Estimates for ideal, clean interfaces

formula & theory & remark & work of separation [J/m²] \\
\hline
rhombohedral LaCuO₃ (101̄4)/D03 LaMg₃ (110) interface & surrogate r²SCAN+rVV10 & - & 7.14 \\
Pnnm PtGe2(010) on P4/mmm CoPt(101) & surrogate r²SCAN+rVV10 & - & 2.71 \\
tetragonal ZnGeP₂ (101)/orthorhombic KNbO₃ (010) interface & surrogate r²SCAN+rVV10 & - & 0.72 \\
P63/m Ti3Se4(10-10) on Fd-3m Y2Ti2O7(110) & surrogate r²SCAN+rVV10 & this method failed a lab check: work of separation & 1.44 \\
hexagonal NiSb (101̄1)/cubic ScAs (100) interface & surrogate r²SCAN+rVV10 & - & 1.68 \\
C2/m NbAs2(20-1) on P4/mmm NbIr(101) & surrogate r²SCAN+rVV10 & - & 3.15 \\
cubic CdSe (110)/tetragonal Na₃PaF₈ (110) interface & surrogate r²SCAN+rVV10 & - & 0.3 \\
orthorhombic ThS₂ (001)/zircon-type YVO₄ (100) interface & surrogate r²SCAN+rVV10 & - & 0.69 \\
monoclinic NbTe₂ (201̄)/cubic SrF₂ (110) interface & surrogate r²SCAN+rVV10 & this method failed a lab check: work of separation & 0.27 \\
K (110)–ε-TaN-structured TaN (112̄0) interface & surrogate r²SCAN+rVV10 & this method has passed no lab check, and failed one on pairs that react & 1.09 \\
Pm-3m RuAl(100) on Fm-3m Co2FeAl(100) & surrogate r²SCAN+rVV10 & - & 4.58 \\
rock-salt PaN (111)/rhombohedral KLaS₂ (101̄4) interface & surrogate r²SCAN+rVV10 & this method failed a lab check: work of separation & 1.23 \\